Formula, Functional, E_v(film) - E_v(substrate) [eV]
BaTe (100) (Fm-3m)/Sb2S3 (100) (Pnma), ML-r2SCAN+rVV10 with HSE06 band edges, 0.79